## YAgThTe4 [P2/m]
ML-hybrid DFT (HSE06) results
high-frequency dielectric constant: 8.1

## two-layer TaZrTe₃ slab
ML-r2SCAN+rVV10 results
remark: this method failed a lab check
work of adhesion: 0.360 J/m²

## Pm3̄m BaSnO₃(110) covered by F4̄3m ZnTe(110)
ML-r2SCAN+rVV10 with HSE06 band edges results
VBO (ZnTe − BaSnO₃): 2.74 eV

## Ge/Ga₀.₄₃₇₅Al₀.₅₆₂₅As interface, strained to GaAs (001)
ML-HSE06 + spin-orbit coupling results
remark: this method failed a lab check
VBO (Ge − Al₀.₅₆₂₅Ga₀.₄₃₇₅As): 0.94 eV

## Cd(0001) on N-ended TaN(0001) (tungsten carbide structure)
ML-r2SCAN+rVV10 results
remark: this method failed a lab check
interfacial work of separation: 1.66 J/m²

## DyEr₃TiAlTe [Cmmm], one aluminum and one tellurium atom with their lattice sites swapped, charge: 0
ML-DFT (r2SCAN) results
antisite pair formation energy (nearby sites): 0.60 eV

## Fe₃Ni₆Ca [P2₁/m]
ML-DFT (r2SCAN) results
unscreened plasma frequency: 3.81 eV

## Ho₂MnGe₆ [Cmce]
ML-DFT (r2SCAN) results
unscreened plasma frequency: 2.68 eV

## GaSb/Al₀.₁₂₅In₀.₈₇₅P interface, strained to In₀.₆₈₇₅Al₀.₃₁₂₅Sb (110)
ML-HSE06 + spin-orbit coupling results
remark: this method failed a lab check
CBO (In₀.₈₇₅Al₀.₁₂₅P − GaSb): -0.40 eV

## CsScGa₄CSe₆ [F4̄3m], (210) surface
ML-r2SCAN+rVV10 results
surface energy σ: 0.67 J/m²

## NiGa on CdTe(001)
ML-DFT (r2SCAN) results
energy per unit interface area: 0.94 J/m²

## Cr₂ZnSi₂ [Immm], (121) surface
an ML model of the study of adsorption in HSE06 (starting from r2SCAN's structures) results
oxygen adsorption energy calculated with the HSE06 hybrid functional: -0.74 eV

## Sr₁₆Pd₃Au₉ [F4̄3c]
ML-DFT (r2SCAN) results
modulus of rigidity: 13.0 GPa

## non-crystalline Si₂₁C₆₁H₁₈ (at.%, 1.573 g/cc)
ML-r2SCAN+rVV10 results
remark: a learned potential made the glass
formation energy E_f: 0.40 eV atom⁻¹

## NaScW₆S₁₆ [P6₃mc]
ML-r2SCAN+rVV10 results
heat of formation: -0.96 eV atom⁻¹

## Ag [Fm-3m], dilute Pt solute
ML-DFT (r2SCAN) results
enthalpy of solution from the pure element: -0.01 eV